To the reader: each result here is what a machine-learned model estimates the named functional would give, not a calculation or measurement. Some random noise has been added.

ML-estimated HSE06 predicts the defect-defect binding energy for Ru occupying one Ge site paired with As substituting for Ge at nearest-neighbour distance in SiGe, ordered as zinc blende (the real alloy is random) (remark: all defects neutral) to be 1.0 eV.
The ML-estimated r2SCAN functional places the interfacial segregation energy for Se on a host lattice site in the interfacial region of Lu5Si3/Ge(001) (remark: an idealized interface) at about -3.6 eV.
For reference, the ML-estimated r2SCAN interfacial work of separation for the Ta(110)/Sr-ended SrHfO3(101) (orthorhombic perovskite structure) interface after the addition of 10.5 atoms/nm² of N (remark: not checked against measurements) is about 1.1 J/m².
The ML-estimated r2SCAN value of the relaxed separation work (lower of the values for leaving the impurity on the film or on the substrate) for Nb(110) on anti-rutile-type Ti2N(111) with 7.8e14 Zr atoms per square centimetre between them (remark: not checked against measurements) is about 2.5 J/m2.
Modelling the interface between In(101) and rock salt-type TiN(110) containing an amount of O equivalent to 1.12 ML (remark: not checked against measurements) with ML-estimated r2SCAN, one finds that the relaxed separation work is 1.15 J/m².
Next is Li on a host lattice site with substitutional Sc as its nearest neighbour in silicon, where ML-estimated HSE06 puts the neutral complex binding energy at 3.0 eV.
We consider Cu(001)/ZrC(110) (rock salt structure) with 3.8 atoms/nm² of H between film and substrate (remark: this method has passed no lab check, and failed one on pairs that react), for which the ML-estimated r2SCAN+rVV10 work of separation (relaxed, with the impurity staying on whichever surface gives the lower energy) is 2.7 J/m².
